Machine-learning estimates, not calculations

| Compound | Symmetry | System | Theory | Result |
|---|---|---|---|---|
| zinc-blende ZnS | - | nearest-neighbour configuration of one O atom in place of a host S atom and substitutional Mg on the Zn site | ML-predicted HSE06 | binding energy (positive if they attract) (Mg_Zn(0) + O_S(0) → Mg_Zn–O_S(0)) 0.46 eV |
| silicon | - | Al on Si's site next to interstitial Mn | ML-HSE06 | binding energy of the neutral pair 1.69 eV |
| monoclinic HfO2 | P21/c | Li at an interstitial site in the first coordination shell of interstitial Na | ML-predicted HSE06 | energy gain upon Li_i(+1) + Na_i(+1) → Li_i–Na_i(+2) -0.07 eV |
| α-quartz SiO2 | P3221 | I on O's site next to interstitial K | ML-HSE06 | equilibrium binding energy at the valence band's top -1.12 eV |
| litharge-type SnO | - | Cd_Sn-Ti_Sn complex | ML-estimated HSE06 | binding energy when E_F lies at the conduction band's bottom 0.04 eV |
| cubic diamond (C) | - | vacancy on the C sublattice paired with a single B atom replacing C at nearest-neighbour distance | ML-HSE06 | energy gain upon B_C(-1) + v_C(-2) → B_C–v_C(-3) 1.3 eV |
| rhombohedral LaAlO3 | - | Mg at a site normally held by Al paired with a single Cd atom replacing Al at nearest-neighbour distance | estimated HSE06 | binding energy (positive if they attract) (Cd_Al(+1) + Mg_Al(-1) → Cd_Al–Mg_Al(0)) 0.39 eV |
| 3C-SiC | - | In occupying one Si site in the first coordination shell of Be occupying one Si site | ML-HSE06 | charge-conserving binding energy for Be_Si(-2) + In_Si(-1) → Be_Si–In_Si(-3) -0.9 eV |
| molybdenite (MoS2) | P63/mmc | B on Mo's site next to Zn on Mo's site | ML-predicted HSE06 | binding energy (Fermi level at the valence band's top) 0.92 eV |
| beta-Ga2O3 | - | Te on O's site next to interstitial Li | ML-HSE06 | complex binding energy for total charge +1 0.2 eV |
| bixbyite In2O3 | - | K_i-O_i pair | ML-estimated HSE06 | binding energy associated with K_i(+1) + O_i(-2) → K_i–O_i(-1) 1.2 eV |
| wurtzite GaN | P63mc | complex of an interstitial Co atom and Zn occupying one Ga site at nearest-neighbour separation | ML-estimated HSE06 | binding energy for Zn_Ga(-1) + Co_i(+1) → Zn_Ga–Co_i(0) 0.8 eV |